Surrogate-model predictions for real and hypothetical materials (not calculations)

Compound & Symmetry & Functional & Abbe number \\
\hline
TlPdHfF7 & Pnna & ML-r2SCAN shifted to the HSE06 gap & 35 \\
CoH20C20N2O8 & P-1 & ML-r2SCAN+rVV10 shifted to the HSE06 gap & 21 \\
K2TlCl3 & Immm & ML-r2SCAN+rVV10 shifted to the HSE06 gap & 25 \\
C12H14CuF6P6Sb & C2/c & ML-r2SCAN+rVV10 shifted to the HSE06 gap & 16 \\